Surrogate-model predictions

When a P6₃/mmc Ti (0001)/P-62m SrAs (10-10) junction is calculated with estimated r²SCAN+rVV10 (remark: this method failed a lab check: work of separation), the work of separation is 2.28 J m⁻². We ran estimated r²SCAN+rVV10 on a C2/m TaSb₂ (001)/P-31m SrSb₂O₆ (11-20) junction (remark: this method failed a lab check: work of separation) and found that its work of separation is 3.5 J m⁻². We ran estimated r²SCAN+rVV10 on a Fm-3m Cu (100)/Fm-3m LaN (100) junction (remark: this method failed a lab check: work of separation) and found that its work of separation is 1.7 J m⁻². We ran estimated r²SCAN+rVV10 on a P6₃/mmc Co (10-11)/Fm-3m HoTe (100) junction and found that its work of separation is 2.13 J m⁻². We ran estimated r²SCAN+rVV10 on an I4₁/amd Mo₂N (100)/Cmcm YGe (010) junction and found that its work of separation is 3.12 J m⁻². We ran estimated r²SCAN+rVV10 on a P6/mmm SrPd₅ (11-21)/Immm Ti₃B₄ (001) junction and found that its work of separation is 3.95 J m⁻². When an I-43d Y₂C₃ (110)/P-31m CdAs₂O₆ (10-11) junction is calculated with estimated r²SCAN+rVV10 (remark: this method failed a lab check: work of separation), the work of separation is 3.82 J m⁻². When a P6₃/mmc Zn (0001)/Fm-3m AgCl (100) junction is calculated with estimated r²SCAN+rVV10 (remark: this method failed a lab check: work of separation), the work of separation is 0.79 J m⁻². We ran estimated r²SCAN+rVV10 on a P6₃/mmc AuSn (10-11)/I-42m V₃S (100) junction and found that its work of separation is 2.47 J m⁻². When a P6₃/mmc Ti₂GaN (10-10)/I4/mmm Bi₂O₂Se (101) junction is calculated with estimated r²SCAN+rVV10 (remark: this method failed a lab check: work of separation), the work of separation is 1.06 J m⁻². We ran estimated r²SCAN+rVV10 on an I-42d CuAlTe₂ (110)/F-43m NbRuSb (110) junction and found that its work of separation is 1.95 J m⁻². We ran estimated r²SCAN+rVV10 on a Fd-3m LaRh₂ (110)/R-3m KPrO₂ (10-14) junction (remark: this method failed a lab check: work of separation) and found that its work of separation is 1.14 J m⁻². We ran estimated r²SCAN+rVV10 on a Fm-3m Ir (110)/R-3 CaSnF₆ (01-12) junction (remark: this method failed a lab check: work of separation) and found that its work of separation is 0.69 J m⁻². When a P6₃/mmc Ti₃Al (0001)/Fm-3m NiSi₂ (111) junction is calculated with estimated r²SCAN+rVV10, the work of separation is 3.48 J m⁻². When P42/nmc Nb4O5(101) on P6/mmm CoSn(10-10) is calculated with estimated r²SCAN+rVV10, the work of separation is 2.3 J m⁻². We ran estimated r²SCAN+rVV10 on a Fm-3m ScAs (100)/P4/nmm AcOCl (001) junction (remark: this method failed a lab check: work of separation) and found that its work of separation is 0.29 J m⁻².